Calculated results with some random noise added

With approximate HSE, we obtain for a pair made of a Lu-for-Hf substitution and a N-for-O substitution in monoclinic HfO₂ (remark: the host may rearrange around Lu_Hf–N_O(+4); the host may rearrange around Lu_Hf–N_O(+3)) a transition level (3+/4+) above Ev of 0.77 eV.